ML-r2SCAN on a learned potential's paths predicts that Pd vacancy hopping in tetragonal Mg₄Pd (space group No. 88) (path: the easiest) has a diffusion barrier of 1.65 eV.
ML-HSE06 on a learned potential's paths gives Ga vacancy hopping in monoclinic BGa₇Se₂₀ (space group No. 8) (ion charge: 1, path: the easiest) a diffusion barrier of 0.96 eV.
ML-HSE06 on a learned potential's paths predicts that interstitial Al (Alᵢ) diffusion in tetragonal AlGaP₂ (space group No. 115) (ion charge: 3, path: the easiest) has a diffusion barrier of 1.29 eV.
ML-r2SCAN on a learned potential's paths gives O migration by the vacancy mechanism in FeNa2O4 (space group I41/a) (charge: -2, path: the easiest) a diffusion barrier of 0.71 eV.